ML estimates for materials that may not exist (not calculations).

formula	method	remark	result
interface of Hg0.1875Cd0.8125S0.0625Te0.9375 with Hg0.625Zn0.3125Cd0.0625Te (substrate: Hg0.1875Mg0.8125Te(001))	ML-HSE06+SOC	this method failed a lab check	conduction band offset ΔE_c (positive if lower in Hg0.1875Cd0.8125S0.0625Te0.9375) -0.3 eV
interface of InAlP (87.5% In) with In0.25Al0.75As0.875Sb0.125 (substrate: In0.375Ga0.625As(001))	ML-HSE06+SOC	this method failed a lab check	conduction band offset ΔE_c (positive if lower in In0.875Al0.125P) 0.4 eV
interface of InP with AlGaAs (56.25% Al) (substrate: GaSb(110))	ML-HSE06+SOC	this method failed a lab check	conduction band offset ΔE_c (positive if lower in InP) 0.2 eV
interface of InGaAs (37.5% In) with Si0.28125Ge0.65625Sn0.0625 (substrate: Ge(110))	ML-HSE06+SOC	this method failed a lab check	conduction band offset ΔE_c (positive if lower in In0.375Ga0.625As) 0.2 eV
interface of CdSe with AlSb (substrate: CdTe(001))	ML-HSE06+SOC	this method failed a lab check	conduction band offset ΔE_c (positive if lower in CdSe) 1.1 eV
interface of GaAsSb (37.5% Sb) with In0.25Al0.75As0.375Sb0.625 (substrate: InP(001))	ML-HSE06+SOC	this method failed a lab check	conduction band offset ΔE_c (positive if lower in GaAs0.625Sb0.375) 0.6 eV
interface of In0.0625Al0.125Ga0.8125As with In0.25Ga0.75As0.9375P0.0625 (substrate: GaAs(001))	ML-HSE06+SOC	this method failed a lab check	conduction band offset ΔE_c (positive if lower in In0.0625Al0.125Ga0.8125As) -0.2 eV
Zn0.375Cd0.625Se/In0.625Al0.25Ga0.125P on In0.125Ga0.875As(001)	ML-HSE06+SOC	this method failed a lab check	conduction band offset ΔE_c (positive if lower in Zn0.375Cd0.625Se) 0.7 eV
In0.125Ga0.875As0.125Sb0.875/In0.6875Ga0.3125As0.4375Sb0.5625 on GaSb(110)	ML-HSE06+SOC	this method failed a lab check	conduction band offset ΔE_c (positive if lower in In0.125Ga0.875As0.125Sb0.875) -0.3 eV
interface of Al0.125Ga0.875As0.5625Sb0.4375 with ZnSSe (75% Se) (substrate: InP(001))	ML-HSE06+SOC	this method failed a lab check	conduction band offset ΔE_c (positive if lower in Al0.125Ga0.875As0.5625Sb0.4375) 0.0 eV
interface of Hg0.125Zn0.375Mg0.5S0.4375Se0.5625 with SiGe (3.125% Ge) (substrate: Si(001))	ML-HSE06+SOC	this method failed a lab check	conduction band offset ΔE_c (positive if lower in Hg0.125Zn0.375Mg0.5S0.4375Se0.5625) -0.1 eV
interface of AlAsSb (18.75% Sb) with Ge (substrate: GaAs(001))	ML-HSE06+SOC	this method failed a lab check	conduction band offset ΔE_c (positive if lower in AlAs0.8125Sb0.1875) 0.1 eV